Rough figures, taken from calculations and perturbed at random.

In the case of Ru migration by the interstitial mechanism in Ge (Fd-3m, diamond-cubic, charge 0, unpaired electrons: 2), the migration barrier for 3D percolation from approximate r²SCAN is about 1.06 eV.
According to approximate HSE, the partitioning energy (bulk Ge minus bulk Si0.25Ge0.75) for Tl in place of Ge or Si at the interface of Ge on Si0.25Ge0.75(001) (1.59×10¹⁴ per cm²) (remark: the alloy is an ordered stand-in) equals -0.21 eV.
Note on Al on Zn's site next to a vacancy of Zn in InGaZnO4 (P2/m, an ordered alloy): relative energy of the most stable configuration found at 4.68 Å separation (q = -1, closest pair set to zero) with approximate r²SCAN is -0.03 eV.
Within approximate r²SCAN+rVV10, the work per unit area to rigidly separate the interface for ML antimonene/Mo (110) comes to 1.9 J/m2.
Method: approximate HSE06 (Ansatz, on a learned potential's structure, coarse mesh); property: segregation energy normalized by the number of defects; structure: a (10-11) grain boundary in Ru with O in hole 1 and O in hole 2; value: -1.98 eV.
Q: What is the approximate r²SCAN maximum saddle-point energy of jumps in which the solute moves for V_S-mediated Cl_S diffusion in bulk 2H-moly disulfide (q = +1) (remark: In r2SCAN, at the highest saddle, a mostly empty level lies below the host's valence edge, so the defect may not quite hold this charge there)? A: 2.7 eV.
The entry for SnSe (100) (Pnma) covered by Rb2Se3 (110) records the approximate r²SCAN+rVV10 with HSE06 band edges VBM of the film relative to the substrate as -0.40 eV.
At the approximate r²SCAN level, the binding energy of the solute-vacancy pair (positive when bound) for V_Ag-mediated Re_Ag diffusion in fcc metallic silver (remark: The lowest form has the vacancy as far from the guest as the definition allows, so they may repel, and be kept together only by the definition) is about 0.01 eV.
The approximate HSE functional places the binding energy (neutral defects, energy cost of separating the pair) for Ge_Al-O_N in w-aluminium nitride at 3.61 eV.
